These calculated values have been blurred a little, so none is exact

crystal	symmetry	system	theory	(+/−) defect level above the top of the valence band [eV]
β-Ga2O3	C2/m	Ti on Ga's site next to interstitial O	approximate HSE	2.21